{"compound": "rhombohedral LiRhO₂(0001) deposited on cubic SrTiO₃(100)", "method": "ML-r2SCAN+rVV10", "remark": "this method failed a lab check", "work of separation per unit area [J/m2]": 1.63}
{"compound": "BiScO₃–LaSc₀.₇₅Al₀.₂₅O₃ heterointerface, strained to Ba₀.₅Sr₀.₅TiO₃ (001)", "method": "an ML model of a dielectric-dependent hybrid + spin-orbit coupling", "remark": "this method failed a lab check", "CBO (LaAl₀.₂₅Sc₀.₇₅O₃ relative to BiScO₃) [eV]": 1.83}
{"compound": "stannite Cu₂CdSnTe₄", "system": "Cd-on-Cu antisite (Cd_Cu), in the growth that favours it most", "method": "ML-r2SCAN+rVV10 with HSE06 band edges", "remark": "further charges may be stable", "defect formation enthalpy with the Fermi energy at midgap [eV]": 0.34}
{"compound": "CaCo₂O₄", "space_group": "I4₁/a", "system": "O vacancy hopping, ion charge: -2, path: the easiest", "method": "ML-HSE06 on a learned potential's paths", "migration energy [eV]": 1.11}